Estimates for ideal, clean interfaces

fluorite-type DyH2(111) grown on orthorhombic Pt3Ge2(001) was studied in ML-estimated r2SCAN+rVV10, where its work of separation equals 2.08 J/m². hexagonal Hf(10-10) grown on cubic TiRu(110) was studied in ML-estimated r2SCAN+rVV10, where its work of separation equals 4.45 J/m². hexagonal YB2(11-20) grown on hexagonal SrAg5(0001) was studied in ML-estimated r2SCAN+rVV10, where its work of separation equals 2.14 J/m². Within ML-estimated r2SCAN+rVV10, fcc Au(110) grown on cubic MgAu(111) is found to have a work of separation of 2.77 J/m². Within ML-estimated r2SCAN+rVV10, Os(0001) on B-ended Ta2B(001) (CuAl2 structure) (remark: this method has passed no lab check, and failed one on pairs that react) is found to have a work of separation of 5.66 J/m². Within ML-estimated r2SCAN+rVV10, orthorhombic Ir3Si4(100) grown on orthorhombic Co2Si(101) is found to have a work of separation of 4.09 J/m². Within ML-estimated r2SCAN+rVV10, Os(0001)/V2C(111) (remark: this method has passed no lab check, and failed one on pairs that react) is found to have a work of separation of 4.76 J/m². rhombohedral RbDyS2(10-14) grown on chalcopyrite AgAlTe2(110) was studied in ML-estimated r2SCAN+rVV10, where its work of separation equals 0.57 J/m². Fm-3m LaTe(100) on Fm-3m NdSb(100) was studied in ML-estimated r2SCAN+rVV10, where its work of separation equals 1.28 J/m². Within ML-estimated r2SCAN+rVV10, B2 TbMg(100) grown on cubic LiCl(100) (remark: this method failed a lab check: work of separation) is found to have a work of separation of 0.63 J/m². Zr(0001)/NbSi2(11−21) was studied in ML-estimated r2SCAN+rVV10 (remark: this method has passed no lab check, and failed one on pairs that react), where its work of separation equals 4.22 J/m². Within ML-estimated r2SCAN+rVV10, cubic V3Si(110) grown on tetragonal NbAs(001) is found to have a work of separation of 4.84 J/m². monoclinic As2S3(010) grown on orthorhombic Sr3GeO(100) was studied in ML-estimated r2SCAN+rVV10, where its work of separation equals 1.27 J/m². Within ML-estimated r2SCAN+rVV10, cubic ThN(111) grown on tetragonal Pt3Ge(101) is found to have a work of separation of 4.48 J/m². Within ML-estimated r2SCAN+rVV10, P42/mnm RuO2(100) on Pm-3m ZrIr3(110) is found to have a work of separation of 3.35 J/m². Within ML-estimated r2SCAN+rVV10, MAX-phase Zr2InN(0001) grown on tetragonal TiAlN2(001) [rock salt (100)] is found to have a work of separation of 3.24 J/m².